Machine-learning estimates, not calculations

According to estimated HSE06, In_i carrying total charge +3 in polar orthorhombic HfO2 has a migration barrier of 2.13 eV. According to ML-r2SCAN, Ru on interstitial sites in charge state +1 in BN (hexagonal) has a long-range migration barrier of 0.42 eV. At the ML-estimated r2SCAN level, Ru_int, q = +4 in tetragonal ZrO2 shows a migration barrier of 2.79 eV. At the estimated r2SCAN level, substitutional Cd on the C sublattice diffusing with a C vacancy in the -4 charge state in 4H-SiC shows a migration barrier of 4.2 eV. According to estimated r2SCAN, C-site Al with an adjacent C vacancy carrying total charge 0 in C (diamond-cubic) has a migration barrier of 7.37 eV. At the ML-r2SCAN level, In on the C site paired with a C vacancy in rock-salt TaC shows an energy barrier for diffusion (excluding formation) of 6.46 eV. At the surrogate HSE06 level, B_Al + V_Al complex in the -3 charge state in AlAs in F-43m (zinc-blende) shows a migration barrier of 2.3 eV. At the surrogate HSE06 level, the +1 state of Mo(i) in α-Al2O3 shows a kinetic barrier to long-range diffusion of 2.92 eV. At the estimated r2SCAN level, migration of interstitial fluorine in TiC in Fm-3m (rock-salt) shows a migration enthalpy of 2.72 eV. At the ML-predicted r2SCAN level, the +1 state of the Cl interstitial in Y2O3 in Ia-3 (bixbyite) shows an energy barrier for diffusion (excluding formation) of 1.61 eV. According to ML-r²SCAN, vanadium migration by the interstitial mechanism in InP in F-43m (zinc-blende, charge +1) has a migration barrier of 1.01 eV. According to ML-r2SCAN, migration of interstitial argon in CdTe in F-43m (zinc-blende, charge 0) has an activation energy for migration of 0.75 eV. At the ML-estimated HSE06 level, Cl(O) diffusing via V(O) with charge -1 in BeO (wurtzite) shows a kinetic barrier to long-range diffusion of 5.6 eV. According to ML-r2SCAN, I_int [+1] in SiGe, ordered as zinc blende (the real alloy is random) has a migration barrier of 1.77 eV. According to surrogate r2SCAN, the +2 state of Cd atom at an interstitial site in InGaAs2 (ordered zinc-blende) has a hopping barrier for long-range diffusion of 0.67 eV. At the ML-estimated r2SCAN level, W atom at an interstitial site in charge state +4 in rutile GeO2 shows a hopping barrier for long-range diffusion of 1.76 eV. According to ML-r2SCAN, P(i)(+1) in YOF (rhombohedral) has a hopping barrier for long-range diffusion of 1.24 eV. At the ML-estimated HSE06 level, the -1 state of Nb_Sc + V_Sc complex in bixbyite Sc2O3 shows a migration barrier of 3.17 eV. At the estimated r2SCAN level, interstitial Ti atoms carrying total charge +4 in germanium shows an activation energy for migration of 1.17 eV. According to surrogate r2SCAN, Nb_i [+5] in SnO2 in P42/mnm (rutile) has an activation energy for migration of 1.1 eV. According to surrogate HSE06, the Mo_Zn–V_Zn complex with charge -1 in ZnTe in F-43m (zinc-blende) has a hopping barrier for long-range diffusion of 1.59 eV. At the surrogate HSE06 level, Ta interstitial in the 0 charge state in Si3N4 (β-phase) shows a hopping barrier for long-range diffusion of 1.07 eV. At the estimated r2SCAN level, the interstitial O atom carrying total charge -2 in MoS2 (bulk 2H) shows a kinetic barrier to long-range diffusion of 1.51 eV. At the ML-predicted r2SCAN level, Se atom at an interstitial site [+2] in Ga2O3 in C2/m (β-phase) shows a long-range migration barrier of 0.6 eV. At the ML-estimated HSE06 level, the +3 state of Ni(i) in GaN (wurtzite) shows a kinetic barrier to long-range diffusion of 1.55 eV. According to ML-estimated r2SCAN, diffusing Pt interstitials in charge state +2 in ZnO in P63mc (wurtzite) has an activation energy for migration of 1.24 eV. At the ML-HSE06 level, Re migration by the vacancy mechanism in In2O3 in Ia-3 (bixbyite, on In's site, paired with a vacancy of In, charge -2) shows a migration barrier of 2.89 eV. According to estimated HSE06, the +2 state of Se_O + V_O complex in LiTaO3 (rhombohedral) has a migration enthalpy of 2.37 eV. According to ML-predicted r2SCAN, interstitial iodine diffusion in HfSiO4 in I41/amd (zircon-type, charge +1) has a hopping barrier for long-range diffusion of 0.29 eV.